Output of a DFT surrogate for known or invented materials (not first-principles results)

formula  functional  result
Pa-3 MgTe2(100) on Immm Rb2PtS2(011), fit 2  ML-r²SCAN+rVV10 with HSE06 band edges  valence band offset (MgTe₂ relative to Rb₂PtS₂) -0.70 eV
RuAl(110) on LaScO3(100) (orthorhombic perovskite structure)  ML-r²SCAN+rVV10 with HSE06 band edges  electron Schottky barrier 2.31 eV